Estimated by a model fitted to DFT

crystal & theory & remark & work of separation [J/m²] \\
\hline
trigonal Te (10$\bar{1}$0)/SnSe (010) [Cmcm] stack & surrogate r2SCAN+rVV10 & - & 0.35 \\
interface between Au (001) and Ti$_2$N (111) & surrogate r2SCAN+rVV10 & this method has passed no lab check, and failed one on pairs that react & 2.86 \\
interface between Be (0001) and Ta-terminated TaB$_2$ (0001) & surrogate r2SCAN+rVV10 & this method has passed no lab check, and failed one on pairs that react & 4.52 \\
hexagonal CuS (0001)/α-Bi$_2$Ti$_4$O$_{11}$ (201) stack & surrogate r2SCAN+rVV10 & this method failed a lab check: work of separation & 0.64 \\
rhombohedral CdCl$_2$ (0001)/monoclinic BiO$_2$ (111) stack & surrogate r2SCAN+rVV10 & - & 0.28 \\
trigonal Nd$_2$O$_2$S (0001)/cubic CdTe (100) stack & surrogate r2SCAN+rVV10 & - & 0.41 \\
hexagonal YCu$_5$ (11$\bar{2}$1)/orthorhombic Fe$_3$C (110) stack & surrogate r2SCAN+rVV10 & - & 3.27 \\
trigonal Ni$_2$In$_3$ (0001)/α-Pa (101) stack & surrogate r2SCAN+rVV10 & - & 3.06 \\
orthorhombic Nb$_2$B$_3$ (010)/MoSi2-type OsAl$_2$ (001) stack & surrogate r2SCAN+rVV10 & this method failed a lab check: work of separation & 4.82 \\
P4/mmm Sr2Nb5O9(001) on R-3m Ba2NF(0001) & surrogate r2SCAN+rVV10 & this method failed a lab check: work of separation & 0.92 \\
F-43m AlP(110) on I-42d ZnSiAs2(110) & surrogate r2SCAN+rVV10 & - & 2.02 \\
cubic Cu$_3$VS$_4$ (110)/orthorhombic Rh$_2$O$_3$ (100) stack & surrogate r2SCAN+rVV10 & - & 1.13 \\